Estimated by a model fitted to DFT

Q: What does estimated HSE06 give for the F_i–F_Te pair in zinc-blende ZnTe?
A: The association energy (energy cost of separating the pair) for (F_Te-F_i)^{×} from F_Te^{•} + F_i′ is 1.16 eV.